All results below come from a machine-learned surrogate that estimates what the named method would give; none is a calculation or measurement. Some random noise has been added.

The value we adopt for the ML-predicted HSE06 pairing energy (isolated neutral defects minus neutral pair, positive if bound) of substitutional As on the Si site and P substituting for Si on neighbouring sites in SiGe is 0.7 eV.
With the ML-predicted HSE06 functional, the neutral-state binding energy for a single Ru interstitial directly beside Mg occupying one Si site in Si works out to about 2.2 eV.
Next is Ga substituting for Si in the first coordination shell of a single F atom replacing Si in Si, where ML-predicted HSE06 puts the association energy (energy released on pairing, with all species neutral) at about 1.5 eV.
If you need the defect-pair binding energy (all species neutral, positive for attraction) for a single Cr atom replacing Si with the S interstitial as its nearest neighbour in SiGe, ML-predicted HSE06 gives 1.5 eV.
For a defect pair in Si (Fd-3m) with H occupying one Si site next to one Br atom in place of a host Si atom (remark: all defects neutral), the ML-predicted HSE06 defect-defect binding energy is 3.3 eV.
The pair dissociation energy (energy needed to split the neutral pair into isolated neutral defects) for an interstitial Mn atom adjacent to interstitial N in germanium, according to ML-predicted HSE06, is about 2.2 eV.
In ML-predicted HSE06, the pair binding energy (energy of the isolated neutral defects minus that of the neutral pair) associated with the 1NN complex of Ga on the Ge sublattice with Pd on the Si sublattice in SiGe, ordered as zinc blende (the real alloy is random) is about 0.2 eV.
With ML-predicted HSE06, the pair binding energy (energy of the isolated neutral defects minus that of the neutral pair) for Ru substituting for Si with Ba on the Si sublattice as its nearest neighbour in SiGe (F-43m) is 1.18 eV.
With ML-predicted HSE06, the incremental interstitial binding energy for an extra N atom between lattice sites trapped by the Se3V complex in silicon (remark: all defects neutral) is 1.2 eV.
In ML-predicted HSE06, the pairwise binding energy associated with substitutional Fe on the Si site paired with Ru on the Si sublattice at nearest-neighbour distance in SiGe, ordered as zinc blende (the real alloy is random) (remark: all defects neutral) is 0.5 eV.
